orthorhombic BaLa2IrPdPt(110) slab (space group Cmcm) by ML-r2SCAN meta-GGA → vacuum work function 2.22 eV
crystalline TaAlN2 on amorphous ZrO2 by ML-r2SCAN meta-GGA (remark: a learned potential made the glass) → unrelaxed W_sep 2.73 J m-2
a-Ag20Sb50Te30 (at.%) by ML-r2SCAN+rVV10 (remark: a learned potential made the glass) → modulus of elasticity 32.8 GPa
rhombohedral BaGe2O4 (space group R-3) by ML-HSE06 hybrid DFT → predicted band gap 4.12 eV